# ML estimates

Crystal; Method; Unrelaxed work of separation [J/m²]
tantalum(111) contact to 1L-PbI₂; ML-r²SCAN+rVV10; 1.05
monolayer HfSe2 on Cu(111); ML-r²SCAN+rVV10; 0.88
nickel(100) contact to 1L-WSe₂; ML-r²SCAN+rVV10; 1.25
cobalt(101̄0) contact to 1L-antimonene; ML-r²SCAN+rVV10; 2.33
monolayer MoS2 on HfN(100); ML-r²SCAN+rVV10; 1.52
gold(111) contact to 1L-MoTe₂; ML-r²SCAN+rVV10; 0.77
monolayer InSe on TiTe2; ML-r²SCAN+rVV10; 0.25
monolayer HfS2 on Ag(110); ML-r²SCAN+rVV10; 0.82